Within ML-r2SCAN+rVV10, glassy ZnO/Al2O3-doped Ta2O5 (13.1 mol% ZnO and 7.5 mol% Al2O3) (remark: a learned potential made the glass) is found to have a tensile modulus of 93 GPa.
a CrVN2(10-11) slab (P-3m1) was studied in ML-r²SCAN, where its surface formation energy equals 2.3 J/m^2.
Rb5BaPt2CO3F13 (P1) was studied in ML-r2SCAN+rVV10 (remark: without LO-TO splitting), where its highest phonon wavenumber at q = 0 (without LO–TO splitting) equals 1544 1/cm.
AlCrInGaSe6 (P-1) was studied in ML-HSE06 with spin-orbit coupling where it matters, averaged at 300 K, over all directions, where its avg. mh* at the HSE06 level equals 1.2 m_e.
Within ML-r²SCAN, Zr2In15CoAu12 (R-3m) is found to have a predicted bandgap energy of 0.0 eV.
a Sn3Os gate on a-Al2O3 was studied in ML-r²SCAN (remark: a learned potential made the glass; this method failed a lab check), where its Φm,eff equals 4.3 eV.
The (10-2) surface of Ac3Lu5O12 (P21) was studied in ML-r²SCAN, where its surface formation energy equals 1.1 J/m^2.
the cubic GaP(100)/cubic CdS(110) interface was studied in ML-r2SCAN+rVV10 (remark: this method failed a lab check), where its ideal work of separation equals 1.3 J/m^2.
Within ML-r2SCAN+rVV10 with HSE06 band edges, 1L MoSe2 on a Rh(111) electrode (remark: this method failed a lab check) is found to have a barrier height ΦBn of 0.9 eV.
the GaP/Al0.3125Ga0.6875P heterojunction (substrate: GaAs(001)) was studied in ML-HSE06 + spin-orbit coupling (remark: this method failed a lab check), where its Ec(Al0.3125Ga0.6875P) - Ec(GaP) equals -0.1 eV.
Within ML-r2SCAN+rVV10, double-layer NiC4N2H8O4 (remark: this method failed a lab check) is found to have a W_sep of 0.55 J/m^2.
glassy SiO2-Al2O3-TiO2 (17.6 mol% Al2O3 and 11.8 mol% TiO2, balance SiO2) was studied in ML-r²SCAN (remark: a learned potential made the glass), where its formation energy equals -3.0 eV/atom.